Q: What does ML-r2SCAN+rVV10 with HSE06 band edges give for I-42m Cu2ZnGeSe4(101) on I41/amd HfSiO4(100)?
A: The valence offset (film less substrate) is 4.0 eV.

Q: What does ML-r²SCAN give for ZnAg3Te8Au3O (P4mm)?
A: The predicted band gap is 0.0 eV.

Q: What does ML-r²SCAN give for Gd3O4Cl (Cmcm)?
A: The predicted band gap is 4.4 eV.

Q: What does ML-RPBE give for Na3ZnCu2Te6(211) surface (I4/mmm)?
A: The adsorption energy of H by RPBE is 0.2 eV.

Task: estimate the ML-r2SCAN+rVV10 result for TiGe2O4 (C2/c).
Answer: shear modulus 31 GPa

Task: estimate the ML-r²SCAN result for Tm4RhIn (F-43m).
Answer: formation energy -0.7 eV per atom

Q: What does ML-r²SCAN give for Tl5Bi3O (I4/mcm)?
A: The plasma frequency is 2.7 eV.

Task: estimate the ML-r²SCAN result for non-crystalline (ZrO2)0.546(HfO2)0.361(Al2O3)0.093 (remark: a learned potential made the glass).
Answer: static dielectric constant 20

Task: estimate the ML-r²SCAN result for a dilute solid solution of magnesium in Cu (copper).
Answer: heat of solution from its element 0.1 eV

Q: What does ML-HSE06+SOC give for the GaSb/In0.625Al0.1875Ga0.1875As0.125Sb0.875 heterojunction, pseudomorphic on GaAs(001) (remark: this method failed a lab check)?
A: The electron barrier from the first layer into the second is -0.3 eV.

Task: estimate the ML-r²SCAN result for C49-TiSi2 on ZnSe(001).
Answer: interface energy 0.5 J/m²

Q: What does ML-r2SCAN on a learned potential's paths give for V(Rh) migration in Y2La2Rh15 (R-3m) (path: the easiest)?
A: The migration barrier is 1.6 eV.

Q: What does ML-r2SCAN+rVV10 give for CdAs2 (Pna21) (temperature: 300)?
A: The mean lattice thermal conductivity with one isotope of each element at 300 K by the Boltzmann equation in r2SCAN is 5 W/(m K).

Q: What does ML-r2SCAN with HSE06 band edges give for a ScRh contact to AlGaSb2(001) (remark: this method failed a lab check)?
A: The electron barrier is 0.4 eV.

Task: estimate the ML-r2SCAN on a learned potential's paths result for Si hopping between interstitial positions in Si16OS31 (C2) (ion charge: 3, path: the easiest).
Answer: migration barrier 1.1 eV

Q: What does ML-r2SCAN+rVV10 give for the (100) surface of Fe(NO3)3 (P21/c) (from the bulk band edges)?
A: The ionization potential is 8.6 eV.

Q: What does ML-HSE06 give for GaRhP2O8 (P-3m1)?
A: The predicted band gap is 3.7 eV.

Q: What does ML-r²SCAN give for Y3CuO6 (P-1) (remark: without LO-TO splitting)?
A: The highest zone-center phonon frequency is 637 cm⁻¹.

Q: What does ML-r2SCAN+rVV10 give for a MgCO3(10-14)/cubic C(110) junction, fit 3 (remark: this method failed a lab check)?
A: The work of separation is 0.6 J/m².

Q: What does ML-r2SCAN+U give for Ni2Zr(SeO3)4 (P21/c)?
A: The predicted band gap is 3.9 eV.

Task: estimate the ML-r2SCAN+rVV10 result for Hg3Zn4O6(OH)Cl (P2).
Answer: predicted band gap 1.3 eV

Task: estimate the ML-r2SCAN+rVV10 with HSE06 band edges result for Fm-3m LaBi(100) on R-3m CaUO4(01-12) (remark: this method failed a lab check).
Answer: electron barrier 0.5 eV

Task: estimate the ML-r²SCAN result for HfO2 covered by crystalline W3ZrN4, with 4.5 interfacial O atoms per nm² (remark: a learned potential made the glass).
Answer: unrelaxed work of separation 4.4 J/m²

Task: estimate the ML-HSEsol result for CdAlGeAs3 (C2221) (remark: without LO-TO splitting).
Answer: highest zone-center phonon frequency 364 cm⁻¹

Task: estimate the ML-r2SCAN+rVV10 result for a Ge3N4(10-10)/TiGe2(111) junction (remark: this method failed a lab check).
Answer: work of separation 2.1 J/m²

Q: What does ML-r²SCAN give for the (10-1) surface of MoSb2S (P21/m)?
A: The work function is 4.5 eV.

Task: estimate the ML-r2SCAN with HSE06 band edges result for a Fe atom occupying a Zn lattice site in SrZn7O8 (P3m1) (remark: further charges may be stable).
Answer: transition level above valence band (0/-1) 3.3 eV

Q: What does ML-r²SCAN give for a single As ↔ Au site swap in AuAs3 (I-42d) (charge: 0)?
A: The energy to exchange two nearby atoms is 0.9 eV.

Task: estimate the ML-HSE06 result for Mg5Al6Ge5As16 (P-4).
Answer: predicted band gap 1.6 eV

Task: estimate the ML-r²SCAN result for non-crystalline Si0.84Ta0.16O1.46N0.41 (remark: a learned potential made the glass).
Answer: predicted gap with tail states 2.6 eV

Q: What does ML-r2SCAN+rVV10 with HSE06 band edges give for the Ag(111)/scheelite-type BaWO4(101) interface?
A: The electron barrier is 3.0 eV.

Q: What does ML-r2SCAN+U give for AlFeF6 (P21/m) (remark: without LO-TO splitting)?
A: The highest zone-center phonon frequency is 712 cm⁻¹.